{"formula": "non-crystalline Se46Sb39Ge15", "xc": "ML-r²SCAN+D3", "remark": "a learned potential made the glass", "estimated band gap Eg excluding band-tail states [eV]": 1.22}
{"formula": "amorphous Al58Si21Y21 oxide", "xc": "ML-HSE06 hybrid DFT", "remark": "a learned potential made the glass", "estimated electronic band gap taking tail states into account [eV]": 5.48}
{"formula": "amorphous Se83Al17 oxynitride with 19% N", "xc": "ML-r2SCAN meta-GGA", "remark": "a learned potential made the glass", "estimated electronic band gap taking tail states into account [eV]": 2.55}
{"formula": "non-crystalline SrO-SiO2-TiO2 (molar ratio 51:28:21)", "xc": "ML-r2SCAN meta-GGA", "remark": "a learned potential made the glass", "estimated electronic band gap taking tail states into account [eV]": 3.62}